Estimates from a network trained on simulations:

## CsKNaTaSe$_{2}$S$_{2}$ [P31m, No. 157]
ML-r2SCAN+rVV10 results
enthalpy of formation: -1.34 eV per atom

## In0.0625Al0.5Ga0.4375As/In0.625Ga0.375As on InP(001)
ML-HSE06 + spin-orbit coupling results
remark: this method failed a lab check
E$_{c}$(In$_{0.625}$Ga$_{0.375}$As) - E$_{c}$(In$_{0.0625}$Al$_{0.5}$Ga$_{0.4375}$As): -0.76 eV

## TiSe$_{5}$ [Cmcm, No. 63], (010) face
ML-r2SCAN+rVV10 results
workfunction: 4.85 eV

## In16Te21O3 [Pnma]
ML-r2SCAN and r2SCAN+rVV10 results
static k value: 13.1

## LiZr$_{2}$N$_{3}$ [Immm, No. 71], (001) face, from the bulk band edges
ML-hybrid DFT (HSE06) results
ionization energy: 4.81 eV

## Cs$_{5}$CuO$_{4}$ [Pbca, No. 61]
ML-r2SCAN+U results
predicted band-gap energy: 1.23 eV

## Gd₂TmFe₆Cl₃O₁₂ [P4/mmm, #123]
ML-hybrid DFT (HSE06) results
ion-clamped dielectric constant: 4.62

## TlLuO$_{3}$ [P$\bar{1}$, No. 2]
ML-DFT (r2SCAN) results
enthalpy of formation: -2.28 eV per atom

## LaSc$_{2}$Zr [P4/mmm, No. 123]
ML-DFT (r2SCAN) results
enthalpy of formation: 0.09 eV per atom

## Ge/Al0.4375Ga0.5625As0.5625P0.4375 on GaAs(001)
ML-HSE06 + spin-orbit coupling results
remark: this method failed a lab check
E$_{c}$(Al$_{0.4375}$Ga$_{0.5625}$As$_{0.5625}$P$_{0.4375}$) - E$_{c}$(Ge): 0.10 eV

## Zn$_{4}$Dy$_{2}$Ti$_{9}$O$_{25}$ [P2$_{1}$/m, No. 11]
ML-r2SCAN+U results
shear modulus: 65 GPa

## CdZn$_{4}$S$_{5}$ [P3m1, No. 156]
ML-hybrid DFT (HSE06) results
enthalpy of formation: -0.90 eV per atom